Crystal; Method; Remark; Mean nearest-neighbour bond distance [Å]
85.7SiO2–7.4B2O3–6.9Nb2O5 glass (mol%); ML-r2SCAN+rVV10; a learned potential made the glass; 1.639
Si0.92B0.08O1.193N0.511 glass; ML-r2SCAN+rVV10; a learned potential made the glass; 1.646
38.6Al2O3–36.8Nb2O5–24.6ZrO2 glass (mol%); ML-r2SCAN+rVV10; a learned potential made the glass; 1.938
amorphous W66Ta25Ir9; ML-DFT (r2SCAN); a learned potential made the glass; 2.903